At the ML model of the study of a defect (r²SCAN+rVV10, against HSE06's band edges, with one trapped carrier's self-interaction removed) level, a germanium atom occupying an aluminum lattice site in AlMgSbSe (No. 7) (remark: further charges may be stable) shows a defect formation energy (DFE) with EF at the center of the band gap, under defect-favoring growth conditions of 1.19 eV.

According to ML-r²SCAN with HSE06 band edges, a fluorine atom occupying an oxygen lattice site in copper indium tungsten oxide (CuInW2O8) (No. 15) (at the allowed chemical potentials that minimize its formation energy) (remark: further charges may be stable) has a formation energy with the Fermi level at midgap of 1.24 eV.

According to ML-r²SCAN with HSE06 band edges, a carbon atom occupying a nitrogen lattice site in L-Mg2NF (at the allowed chemical potentials that minimize its formation energy) (remark: further charges may be stable) has a formation energy with the Fermi level at midgap of 2.31 eV.

At the ML-r²SCAN+rVV10 with HSE06 band edges level, a strontium-on-phosphorus antisite defect in potassium strontium aluminum phosphide (K3Sr3AlP4) (No. 186) (at the allowed chemical potentials that minimize its formation energy) (remark: further charges may be stable) shows a formation energy with the Fermi level at midgap of 2.40 eV.